Properties predicted by machine learning for materials that may not exist (not simulated directly):

At the ML-r²SCAN level, Nb₃Os (Pm3̄n) shows a shear modulus μ of 98 GPa.
At the ML-r²SCAN level, Sr₃₂RhMg₁₆ (Im3̄m) shows a shear modulus μ of 9.1 GPa.